Approximate values: calculated results with some random noise added.

With approximate HSE06, the (0/-2) thermodynamic transition level above the valence band edge for Al on Hf's site next to Sc on Hf's site in HfZrO4 (Pc, an ordered alloy) (remark: the host may rearrange around Al_Hf–Sc_Hf(0)) is about 1.44 eV.
Here the (0/-1) thermodynamic transition level above the valence band edge for Ga on Hf's site next to Ti on Hf's site in HfZrO4 (Pc, an ordered alloy) is given by approximate PBE0 as about 1.23 eV.
The predicted (+1/0) thermodynamic transition level above the valence band edge for magnesium substituting for hafnium (MgHf) in baddeleyite-type HfO2 (remark: the host may rearrange around Mg_Hf(+1)), using approximate PBE0, is about 1.12 eV.
When In on Hf's site next to N on O's site in monoclinic HfO2 (P21/c) is treated with approximate r2SCAN, the (+1/-2) thermodynamic transition level above the valence band edge is 1.3 eV.
With approximate HSE06, the (+1/0) thermodynamic transition level above the valence band edge for titanium substituting for aluminum paired with carbon substituting for nitrogen (TiAl–CN) in 2H-AlN is 1.11 eV.
For yttrium substituting for aluminum paired with lanthanum substituting for aluminum (YAl–LaAl) in alpha-Al2O3 (remark: some electrons of La_Al–Y_Al(-2) may be the host's own), the (-1/-2) thermodynamic transition level above the valence band edge at the approximate PBE0 level of theory is about 8.93 eV.
Here the (+2/0) thermodynamic transition level above the valence band edge for the hydrogen interstitial paired with fluorine substituting for oxygen (H_i–F_O) in sinoite (Si2N2O) (remark: the host may rearrange around F_O–H_i(0)) is given by approximate HSE06 as 1.8 eV.
Next is tantalum substituting for hafnium paired with carbon substituting for oxygen (TaHf–CO) in ZrHfO4 (Pc, chemically ordered alloy), where approximate r2SCAN puts the (+3/-1) thermodynamic transition level above the valence band edge at 2.51 eV.
With approximate HSE06, the (+2/0) thermodynamic transition level above the valence band edge for silicon substituting for gallium paired with chlorine substituting for oxygen (SiGa–ClO) in monoclinic Ga2O3 (remark: at or just beyond a band edge in HSE06) is 4.37 eV.
Going by approximate r2SCAN, the (0/-1) thermodynamic transition level above the valence band edge for Mn on Ga's site next to interstitial F in wurtzite GaN (P63mc) (remark: Mn_Ga–F_i can rearrange into a lower defect) should be about 1.1 eV.
Turning to Ca on Al's site next to interstitial H in wurtzite AlN (P63mc), the approximate r2SCAN (0/-2) thermodynamic transition level above the valence band edge amounts to 3.68 eV.
[approximate r2SCAN] The (+1/-1) thermodynamic transition level above the valence band edge for the oxygen interstitial paired with the hydrogen interstitial (O_i–H_i) in zinc-blende SiGe (chemically ordered alloy) is about 0.56 eV.
Method: approximate r2SCAN; property: (-1/-2) thermodynamic transition level above the valence band edge; structure: a vacant oxygen site paired with fluorine substituting for oxygen (VO–FO) in bromellite (BeO) (remark: F_O–v_O(-2) has rearranged away from the named sites); value: about 7.04 eV.
In the approximate r2SCAN description of O on N's site next to a vacancy of B in h-BN (P63/mmc), the (0/-1) thermodynamic transition level above the valence band edge is 1.60 eV.
Applied to a vacant silicon site (VSi) in zinc-blende SiGe (chemically ordered alloy) (remark: at or just beyond a band edge in HSE06), approximate r2SCAN gives the (+2/+1) thermodynamic transition level above the valence band edge as -0.7 eV.
